Estimates, from a fitted model

Table. ML-estimated elastic constant C11 [GPa].
Na7Br3O2: 56
H1.92F0.08: 2.51
tetragonal MgH1.77F0.23 (No. 136): 88
Ca2PbN4O13: 58
KCaF3 (potassium calcium fluoride): 111
AlMnZn2: 140
Ca0.85Hf0.15: 31.5
CeB5.952C0.248: 468
Mo3Sb4.68Te2.32: 174
Ca3Fe2Cl10: 51
TmMn2: 135
rhombohedral Ga2(SeO4)3 (gallium selenate) (No. 148): 97
O3Pr: 185
Mg2Al4V2O13: 237
RbTaBr6: 16.0
LiCsCl2: 35.1
Mn1.215Cu1.215Fe0.47Ca0.12B1.98Ge3O12: 213
Sr0.3Eu0.7BrF: 86
Ti0.85Pd0.15Br4: 14.6
tetragonal BaTi2PbO6 (No. 99): 242
Zr3Ga: 148
K0.95Rb0.05Br: 35.6
Ca(HS)2: 48.0
ScHfNi: 151
Rb3MnBr5: 27.3
In2TeSi3: 95
Sr(HO)2: 87
Ti4MnRu5: 344
cubic MgNb2Ge3O9 (No. 221): 157
P4/nmm Dy3Co29Si4N10: 306
Ni2B2RhC: 361